# Learned estimates of DFT results (not calculations)

When HfSi₃₉C₄₀ [Pm] is calculated with ML-DD-r2SCANH, the predicted E_g is 3.0 eV.

We ran ML-HSE on barium magnesium orthosilicate [Pnma] and found that its predicted E_g is 5.9 eV.

We ran ML-HSE on La₃Ta₂Mn₃CrF₂₇ [C2] and found that its predicted E_g is 4.4 eV.

We ran ML-HSE on Fr₂TlScBr₆ [Fm-3m] and found that its predicted E_g is 4.0 eV.